Estimates for ideal, clean interfaces

surrogate r2SCAN+rVV10 gives NiMnSb (110) [F-43m]/RbH (110) [Fm-3m] (remark: this method failed a lab check: work of separation) a work per unit area to separate the interface into two free surfaces of 1.11 J/m^2.
surrogate r2SCAN+rVV10 gives Al (110) [Fm-3m]/ZnPtF6 (01-12) [R-3] (remark: this method failed a lab check: work of separation) a work per unit area to separate the interface into two free surfaces of 1.45 J/m^2.
surrogate r2SCAN+rVV10 gives Fm-3m LaTe(100) on Cmcm YGe(111) a work per unit area to separate the interface into two free surfaces of 1.31 J/m^2.
surrogate r2SCAN+rVV10 predicts that LaCuO3 (10-14) [R-3c]/Nb4O5 (100) [P42/nmc] has a work per unit area to separate the interface into two free surfaces of 4.87 J/m^2.
surrogate r2SCAN+rVV10 predicts that the La (111)/Si-terminated Mo5Si3 (110) interface (remark: this method has passed no lab check, and failed one on pairs that react) has a reversible work per unit area to separate the interface into two free surfaces of 2.72 J/m^2.
surrogate r2SCAN+rVV10 predicts that the Li (110)/tetragonal zirconia-structured HfO2 (001) interface (remark: this method failed a lab check: a work of adhesion's change between two substrates) has a reversible work per unit area to separate the interface into two free surfaces of 1.41 J/m^2.
surrogate r2SCAN+rVV10 gives Nb3Au (111) [Pm-3n]/Cu2MgSiS4 (010) [Pmn21] (remark: this method failed a lab check: work of separation) a work per unit area to separate the interface into two free surfaces of 1.89 J/m^2.
surrogate r2SCAN+rVV10 gives Ag (100) [Fm-3m]/TiS3 (001) [P21/m] (remark: this method failed a lab check: work of separation) a work per unit area to separate the interface into two free surfaces of 0.83 J/m^2.
surrogate r2SCAN+rVV10 gives NaTmS2 (10-14) [R-3m]/SrHfO3 (010) [Pnma] a work per unit area to separate the interface into two free surfaces of 1.62 J/m^2.
surrogate r2SCAN+rVV10 predicts that BeO2H2 (001) [P212121]/SrBi2O4 (100) [C2/m] has a work per unit area to separate the interface into two free surfaces of 0.28 J/m^2.
surrogate r2SCAN+rVV10 gives Pmmn Ag3Sn(100) on Im-3m W(111) a work per unit area to separate the interface into two free surfaces of 3.04 J/m^2.
surrogate r2SCAN+rVV10 gives YPd3 (100) [Pm-3m]/RbLaSe2 (10-14) [R-3m] (remark: this method failed a lab check: work of separation) a work per unit area to separate the interface into two free surfaces of 1.26 J/m^2.
surrogate r2SCAN+rVV10 predicts that Ta2Si (211) [I4/mcm]/NbRu (101) [P4/mmm] has a work per unit area to separate the interface into two free surfaces of 4.82 J/m^2.
surrogate r2SCAN+rVV10 predicts that Y2BiO2 (001) [I4/mmm]/La2BiO2 (101) [I4/mmm] has a work per unit area to separate the interface into two free surfaces of 1.99 J/m^2.
surrogate r2SCAN+rVV10 predicts that Hf2S (10-12) [P63/mmc]/TiSb2 (101) [I4/mcm] has a work per unit area to separate the interface into two free surfaces of 2.71 J/m^2.
surrogate r2SCAN+rVV10 predicts that Cmcm CaTi2O4(010) on Pmn21 Cu2CdGeS4(110) (remark: this method failed a lab check: work of separation) has a work per unit area to separate the interface into two free surfaces of 1.67 J/m^2.
surrogate r2SCAN+rVV10 gives LiI (110) [Fm-3m]/ZrCoBi (110) [F-43m] a work per unit area to separate the interface into two free surfaces of 1.16 J/m^2.
surrogate r2SCAN+rVV10 gives CuSe2 (010) [Pnnm]/Mo2N (001) [I41/amd] a work per unit area to separate the interface into two free surfaces of 2.23 J/m^2.
surrogate r2SCAN+rVV10 predicts that Pa-3 PdSb2(110) on Pnnm CaBr2(110) (remark: this method failed a lab check: work of separation) has a work per unit area to separate the interface into two free surfaces of 0.48 J/m^2.
surrogate r2SCAN+rVV10 gives the Ni (111)/Al-terminated Ti2AlN (0001) interface (remark: this method has passed no lab check, and failed one on pairs that react) a reversible work per unit area to separate the interface into two free surfaces of 4.45 J/m^2.
surrogate r2SCAN+rVV10 gives Ti3AlN (111) [Pm-3m]/NiCl2 (0001) [R-3m] (remark: this method failed a lab check: work of separation) a work per unit area to separate the interface into two free surfaces of 0.34 J/m^2.
surrogate r2SCAN+rVV10 gives Ta2GaC (0001) [P63/mmc]/K2Se (111) [Fm-3m] (remark: this method failed a lab check: work of separation) a work per unit area to separate the interface into two free surfaces of 0.51 J/m^2.
surrogate r2SCAN+rVV10 gives the Cu (001)/LaGaO3 (120) interface (remark: this method failed a lab check: a work of adhesion's change between two substrates) a reversible work per unit area to separate the interface into two free surfaces of 1.19 J/m^2.
surrogate r2SCAN+rVV10 gives SrGa4 (101) [I4/mmm]/YZn (110) [Pm-3m] a work per unit area to separate the interface into two free surfaces of 2.38 J/m^2.
surrogate r2SCAN+rVV10 predicts that Ta5B6 (010) [Cmmm]/Na2PtO2 (010) [Immm] (remark: this method failed a lab check: work of separation) has a work per unit area to separate the interface into two free surfaces of 2.02 J/m^2.
surrogate r2SCAN+rVV10 predicts that the Os (0001)/rutile-structured TiO2 (110) interface (remark: this method failed a lab check: a work of adhesion's change between two substrates) has a reversible work per unit area to separate the interface into two free surfaces of 1.37 J/m^2.
surrogate r2SCAN+rVV10 gives SrSn2As2 (0001) [R-3m]/W (100) [Pm-3n] a work per unit area to separate the interface into two free surfaces of 2.43 J/m^2.
surrogate r2SCAN+rVV10 gives CuAl2 (110) [I4/mcm]/BeO2H2 (101) [P212121] (remark: this method failed a lab check: work of separation) a work per unit area to separate the interface into two free surfaces of 0.96 J/m^2.
surrogate r2SCAN+rVV10 predicts that HoRh (100) [Pm-3m]/YOF (0001) [R-3m] (remark: this method failed a lab check: work of separation) has a work per unit area to separate the interface into two free surfaces of 0.9 J/m^2.
surrogate r2SCAN+rVV10 predicts that NbAs (103) [I41md]/NiSb (10-10) [P63/mmc] has a work per unit area to separate the interface into two free surfaces of 1.25 J/m^2.
surrogate r2SCAN+rVV10 gives LaPt2 (111) [Fd-3m]/PrMg (110) [Pm-3m] a work per unit area to separate the interface into two free surfaces of 2.16 J/m^2.
surrogate r2SCAN+rVV10 predicts that Ir3Si4 (100) [Pnma]/TiS2 (0001) [P-3m1] (remark: this method failed a lab check: work of separation) has a work per unit area to separate the interface into two free surfaces of 1.24 J/m^2.